These calculated values have been blurred a little, so none is exact

With approximate HSE06 hybrid DFT, we obtain for a substitutional Sr impurity at the Hf site complexed with a substitutional Ti impurity at the Hf site in monoclinic hafnia a (3-/2-) CTL above the VBM of 4.02 eV. With approximate HSE06 hybrid DFT, we obtain for a substitutional P impurity at the Se site complexed with the Se vacancy in 2H-tungsten diselenide in P63/mmc a (-/0) CTL above the VBM of 0.27 eV.